ML estimates for real and hypothetical materials

[ML-DFT (r2SCAN)] Ca₂PdNaO₆ (space group P2₁/m): estimated energy band gap = 0.0 eV
[ML-RPBE] Hf₂VPt₉ (space group P4/mmm), (203) face: DFT-RPBE CO adsorption energy = -1.3 eV